Surrogate-model predictions

With ML-HSE06, we obtain for P on Hf's site next to Zr on Hf's site in monoclinic HfO2 (space group P21/c) a neutral-state association energy of 0.04 eV.
With ML-estimated HSE06, we obtain for P at a site normally held by Si directly beside an interstitial Fe atom in silicon a fixed-charge binding energy for P_Si(+1) + Fe_i(+1) → P_Si–Fe_i(+2) of -0.47 eV.
With ML-estimated HSE06, we obtain for Ti on Si's site next to interstitial Na in orthorhombic Si2N2O a binding energy associated with Ti_Si(-1) + Na_i(-1) → Ti_Si–Na_i(-2) of 0.42 eV.
Calculations on substitutional O on the P sublattice next to interstitial F in zinc-blende InP (space group F-43m) with estimated HSE06 yield a binding energy (positive if they attract) (O_P(+1) + F_i(-1) → O_P–F_i(0)) of 1.23 eV.
Calculations on the S_O-Sc_Si complex in α-quartz SiO2 with ML-predicted HSE06 yield a binding energy, neutral complex from neutral partners of 2.2 eV.
Calculations on a nearest-neighbor pair of Li in place of one Al atom and F replacing an O atom in α-Al2O3 with ML-predicted HSE06 yield a binding energy of the +1 complex of 0.86 eV.
Calculations on a complex of an As_N substitution and an extra, interstitial K atom in wurtzite AlN (space group P63mc) with ML-predicted HSE06 yield a binding energy (positive if they attract) (between neutral defects) of 0.2 eV.
With ML-predicted HSE06, we obtain for a pair made of F replacing O and the vanadium interstitial in anatase TiO₂ a complex binding energy (positive if bound) for F_O (q = +1) + vanadiumᵢ (q = 0) ⇌ (F_O–vanadiumᵢ) (q = +1) of 0 eV.
Calculations on Zn on the Ga sublattice directly beside interstitial Co in monoclinic Ga2O3 with estimated HSE06 yield a stabilization energy of the pair in Zn_Ga(-1) + Co_i(+1) → Zn_Ga–Co_i(0) of 0.68 eV.
Calculations on the nearest-neighbour configuration of Zn substituting for Ge and the H interstitial in diamond-cubic Ge (space group Fd-3m) with surrogate HSE06 yield a Fermi-level-dependent binding energy at the valence band's top of 1.1 eV.
With ML-estimated HSE06, we obtain for a single Sc atom replacing Ga paired with a single Ga vacancy at nearest-neighbour distance in zinc-blende GaSb (space group F-43m) a binding energy (positive if they attract) (Sc_Ga(0) + v_Ga(-3) → Sc_Ga–v_Ga(-3)) of 0.12 eV.
Calculations on C on Si's site next to interstitial Li in 3C-SiC with ML-predicted HSE06 yield a binding energy, neutral complex from neutral partners of 0.37 eV.
With ML-predicted HSE06, we obtain for Ga on Zr's site next to Lu on Zr's site in monoclinic ZrO2 (space group P21/c) a binding energy when E_F lies at the host's own trapped hole's level of 0.91 eV.
With surrogate HSE06, we obtain for a nearest-neighbor pair of a Ti atom occupying a Zr site and a Cd atom occupying a Hf site in HfZrO4 (space group Pc) (an ordered alloy) a binding energy associated with Cd_Hf(-2) + Ti_Zr(-1) → Cd_Hf–Ti_Zr(-3) of -0.13 eV.
With estimated HSE06, we obtain for the B_In-K_i pair in bixbyite In2O3 a binding energy for all-neutral constituents of 0.54 eV.
Calculations on substitutional Na on the W site in the first coordination shell of O occupying one S site in bulk 2H-WS2 with ML-predicted HSE06 yield a binding energy of the pair in charge state -1 of 1.09 eV.
Calculations on a K_Ga substitution paired with a chromium interstitial in In0.5Ga0.5As, with In and Ga in alternate (001) planes (the real alloy is mostly random) with surrogate HSE06 yield a E_B (neutral) of 1.56 eV.
With surrogate HSE06, we obtain for the Na_B substitutional defect paired with one Cu atom in an interstitial position at nearest-neighbour distance in cubic BN a pair binding energy for a Fermi level at the conduction band's bottom of 0.87 eV.
Calculations on Se on C's site next to a vacancy of C in diamond with ML-HSE06 yield a binding energy evaluated at the valence band's top of 4.41 eV.
Calculations on the 1NN complex of Al occupying one In site with Sc on the Zn sublattice in crystalline InGaZnO4, with Ga and Zn ordered in rows with surrogate HSE06 yield a charge-neutral pair binding energy of 0.08 eV.
Calculations on the N-on-As substitution and an interstitial Co atom side by side in zinc-blende GaAs with ML-predicted HSE06 yield a defect-pair binding energy for N_As(0) + Co_i(+1) → N_As–Co_i(+1) of 0.09 eV.
Calculations on an As atom occupying a N site paired with a K atom at an interstitial site in wurtzite GaN (space group P63mc) with estimated HSE06 yield a binding energy (attraction positive) for As_N(+1) + K_i(+1) → As_N–K_i(+2) of -0.16 eV.
With ML-predicted HSE06, we obtain for C at a site normally held by La immediately neighbouring the Ba-on-La substitution in hexagonal La2O3 (space group P-3m1) a E_B (neutral) of 4.74 eV.
With ML-HSE06, we obtain for a H interstitial beside a Ge_W substitution in 2H-WSe2 a binding energy (positive if they attract) (between neutral defects) of 1.43 eV.
Calculations on Sc occupying one Y site adjacent to a single Zn atom replacing Y in bixbyite Y2O3 with surrogate HSE06 yield a fixed-charge binding energy (q = 0) of 0.26 eV.
Calculations on a complex of substitutional Se on the Si sublattice and a Fe atom at an interstitial site in SiGe, ordered as zinc blende (the real alloy is random) with ML-HSE06 yield a binding energy at E_F = the conduction band's bottom of 0.38 eV.
With ML-predicted HSE06, we obtain for scandium substituting for silicon paired with a chromium atom at an interstitial site in β-Si3N4 a binding energy (positive if they attract) (Fermi level at the conduction band's bottom) of -0.2 eV.
With ML-estimated HSE06, we obtain for interstitial vanadium neighboring substitutional Zn on the Mo site in molybdenite (MoS2) (space group #194) a complex binding energy (energy cost of separating the pair) for neutral pair from neutral constituents of 3.48 eV.
With ML-predicted HSE06, we obtain for Zr on Sc's site next to interstitial N in cubic Sc2O3 (space group Ia-3) a binding energy evaluated at the conduction band's bottom of 0.41 eV.